Estimates, from a fitted model

# ML-estimated lattice parameter a [ångströms]
Sr0.1Ca0.9FeO2 [P4/mmm] 3.88
LaMgPO [No. 129] 4.11
Fe2OF2 [No. 137] 4.42
Re0.56Fe0.44 [No. 194] 3.74
Tb0.6La0.4Cd [No. 221] 4.15
Ge2.8454Cu8.996B0.1186Au1.04 [No. 176] 7.8
Si0.03Ge1.925Sb1.865Te4.748Pb0.432 [No. 164] 4.28
KCaP [No. 129] 5.54
CsSrH3 [No. 221] 4.87
Sm2Ge2S7 [No. 227] 10.7
Cs2LiYBr6 [Fm-3m] 10.7
ErNP [F-43m] 6.6
Sc(VCd)6 [No. 191] 6.6
ReSO [No. 129] 4.55
Sc1.18Nb0.82Br1.96O0.04 [No. 194] 5.78
Pt5Ir3 [No. 193] 3.78
La21Zn25 [R-3c] 4.99
GdFe6.71Ga5.29 [No. 139] 6.9
Dy3GaCoSe7 [No. 173] 9.7
Ge1.955Sb1.865La0.1899Te4.5581Pb0.432 [No. 164] 4.43
Mg0.48Ni0.52O [No. 225] 4.29
Ba2CaV2O8 [No. 166] 5.88
Ga5AgSe8 [No. 227] 6.5
Na2Cs4Co2O5 [No. 136] 7.1
KBa2Fe2 [I4/mmm] 5.56
CeZn0.27Ni0.73O3 [R-3c] 6.24
YP3 [Pm-3m] 6.5
Cd0.91Ga0.09O [No. 225] 5.79
Mg3As6N8O6 [P-3] 7.0
Ba0.94Sr0.06KF3 [No. 221] 5.26
K4Al2Sn11O20F [I4/mmm] 9.8
GdSi2 [P6/mmm] 4.05